BaGaAsO (P6$_3$mc) by ML-HSE06 → electronic contribution to the dielectric constant 7.0
Co3Al on amorphous SiO2 by ML-r2SCAN (remark: a learned potential made the glass; this method failed a lab check) → effective work function 4.1 eV